# Learned estimates of DFT results for materials that may not exist

| Crystal | Space group | Method | Distance to the next valence band [eV] |
|---|---|---|---|
| Na5AgP2 | P6_3/mmc, hexagonal | ML-DFT-r2SCAN | 0.001 |
| Ca3Cd9O8F8 | C2/c, monoclinic | ML-DFT-r2SCAN | 0.004 |
| CsNbF6 | P4_2/mcm, tetragonal | ML-DFT-r2SCAN | 0.001 |
| Ba4GeSb4 | P42/nmc | ML-r²SCAN+rVV10 | 0.001 |
| Ba16Hf7WO32 | P-1, triclinic | ML-DFT-r2SCAN | 0.040 |
| Ca8ICl3O10 | Pca21 | ML-DFT-r2SCAN | 0.004 |
| Na25V5Se12S8F10 | P2_1, monoclinic | ML-DFT-r2SCAN | 0.004 |
| CsRb2GdF6 | C2/m, monoclinic | ML-DFT-r2SCAN | 0.012 |
| Li3In3SnO8 | R-3m, rhombohedral | ML-DFT-r2SCAN | 0.000 |
| Ge12H14Br2O4 | C2/c, monoclinic | ML-r²SCAN+rVV10 | 0.013 |
| RbSbSi2Se6 | P2_1, monoclinic | ML-r²SCAN+rVV10 | 0.013 |
| Cs2Al(TaO3)5 | P3_121, trigonal | ML-DFT-r2SCAN | 0.003 |